The numbers that follow are not calculations or measurements: all are machine-learned estimates of what the specified method would give. Some random noise has been added.

With the ML-HSE06 hybrid DFT functional, the binding energy E_b (neutral pair from neutral constituents, > 0 is attractive) for the Si_{P}–Si_{P} complex in ZB InP works out to 0.2 eV.
ML-HSE06 hybrid DFT predicts the binding energy (positive if they attract) (between neutral defects) for interstitial Mo next to interstitial S in wurtzite BeO (P63mc) to be 4.3 eV.
For the binding energy E_b (neutral defects, energy released on pairing) of O on P's site next to Pt on Ga's site in zinc-blende GaP (F-43m), ML-HSE06 hybrid DFT yields about 0.7 eV.
Here the binding energy for neutral pair from neutral constituents (energy cost of separating the pair) for H on O's site next to interstitial Mn in HfO2 (Pca21) is given by ML-HSE06 hybrid DFT as 3.4 eV.
Our ML-HSE06 hybrid DFT estimate of the association energy (neutral defects, > 0 is attractive) for Sb on S's site next to interstitial Ag in 2H-WS2 (P63/mmc) is about 0.5 eV.
Property: pair binding energy for neutral defects (positive = bound); system: Ti-site In neighboring Ti-site Pt in anatase TiO2 (I41/amd); ML-HSE06 hybrid DFT value: 0.1 eV.
The ML-HSE06 hybrid DFT functional places the pairing energy (positive means attraction) for neutral defects for a vacancy of O next to P on O's site in tetragonal SrTiO3 (I4/mcm) at 3.1 eV.
In this work, the association energy (isolated defects minus complex) for neutral pair from neutral constituents for the Ge<sub>Mg</sub>–P<sub>Mg</sub> complex in rock-salt MgO at the ML-HSE06 hybrid DFT level is 1.7 eV.
We consider the oxygen-silicon pair (Oᵢ–Si_Se) in 2H-tungsten diselenide, for which the ML-HSE06 hybrid DFT binding energy (positive if they attract) (between neutral defects) is 1.9 eV.
We report the ML-HSE06 hybrid DFT binding energy (positive if they attract) (between neutral defects) for the (F_O–Mg_Zr) defect complex in baddeleyite (zirconia) as 5.1 eV.
The pairing energy for neutral pair from neutral constituents (isolated defects minus complex) obtained with ML-HSE06 hybrid DFT for a vacancy of Se next to Cu on W's site in 2H-WSe2 (P63/mmc) is 1.3 eV.
